The following values are all machine-learning estimates of the named functional's results, rather than calculations or measurements. Some random noise has been added.

As for interstitial Al where ZrSi2 (C49) meets SiGe (001) (remark: an idealized interface), the segregation energy per atom (most stable interface position minus a position inside the semiconductor) with ML-predicted r²SCAN comes out at -2.29 eV.
The ML-predicted r²SCAN prediction for the relaxed separation energy per unit area of Cu (111) bonded to Pd2Si (10-11) (Fe2P type) with N at a coverage of 0.27 ML in between (remark: not checked against measurements) is 1.9 J/m².
We consider a complex of a single Na atom replacing W and Na on the W sublattice at nearest-neighbour separation in 1L-WSe2, for which the ML-predicted HSE pair binding energy (energy of the isolated neutral defects minus that of the neutral pair) is 0.37 eV.
We consider the In_Si substitutional defect at the interface of Si (111) with an overlayer of NbNi3 (relaxed from COD 1522733) (remark: an idealized interface), for which the ML-predicted r²SCAN bulk-to-interface segregation energy is -1.3 eV.
In the case of MgO (110) (rock salt type) covered first with F at 4.8 atoms per nm² and then with Rh (111) (remark: this method failed a lab check: a work of adhesion's change between two substrates), the relaxed separation work from ML-predicted r2SCAN+rVV10 is 1.9 J/m².
The predicted interface segregation energy for a single S atom replacing Si at the buried interface of VGe2-covered Si (110) (remark: an idealized interface), using ML-predicted r²SCAN, is -3.0 eV.
For an interface holding H at 14.1 atoms per nm² between Ag (111) and GeO2 (101) (rutile structure) (remark: this method failed a lab check: a work of adhesion's change between two substrates), we find the ML-predicted r2SCAN+rVV10 relaxed work of separation (cost per unit area of detaching the film, with the impurity on the more favourable face) to be 0.8 J/m².
The predicted binding energy (neutral defects, positive means attraction) for Ag at a substitutional site paired with S at an interstitial site in Si, using ML-predicted HSE, is 1.4 eV.
When the complex formed when Ru at an interstitial site joins the dopant-decorated vacancy Mg3V in diamond cubic Si (Fd-3m) (remark: all defects neutral) is treated with ML-predicted HSE, the binding energy of the added interstitial is about 2.0 eV.
When Pt on Ge's site next to interstitial Mn in zinc-blende SiGe (F-43m, an ordered alloy) is treated with ML-predicted HSE, the association energy (neutral pair from neutral constituents, positive if bound) is 1.7 eV.
For the dopant segregation energy (best interface site relative to the semiconductor interior, negative if the interface is preferred) of the LaSe/SiGe (001) interface with the N interstitial (remark: an idealized interface), ML-predicted r²SCAN yields about -2.1 eV.
Applied to C on Si's site next to P on Ge's site in zinc-blende SiGe (F-43m, an ordered alloy), ML-predicted HSE gives the Eb for neutral pair from neutral constituents (positive if bound) as 0.0 eV.
With exchange and correlation described by ML-predicted r²SCAN, the relaxed film-substrate work of separation for the Ca (111)/TiSi (210) (FeB type) interface after the addition of 13.1 atoms of B per square nanometre (remark: not checked against measurements) is about 2.1 J/m².
Next is Sr (111) deposited over O at an areal density of 10.5 nm^-2 on V2C (111) (ζ-Fe2N type) (remark: not checked against measurements), where ML-predicted r²SCAN puts the interfacial work of separation (both surfaces relaxed, impurity retained by the one that binds it more strongly) at 1.7 J/m².
